Estimates for ideal, clean interfaces

Q: What does estimated r²SCAN+rVV10 give for Pnma TiB(001) on P42/mnm CoGa3(001)?
A: The work per unit area to separate the interface into two free surfaces is 4.04 J/m^2.

Q: What does estimated r²SCAN+rVV10 give for fluorite CaF₂(111) on top of tetragonal Bi₂O₂Te(101)?
A: The work per unit area to separate the interface into two free surfaces is 0.31 J/m^2.

Task: estimate the estimated r²SCAN+rVV10 result for cubic LaSe(100) on top of cubic HfC(100).
Answer: work per unit area to separate the interface into two free surfaces 1.15 J/m^2

Q: What does estimated r²SCAN+rVV10 give for Fm-3m ThGe(100) on P63/mmc Hf(10-10)?
A: The work per unit area to separate the interface into two free surfaces is 2.77 J/m^2.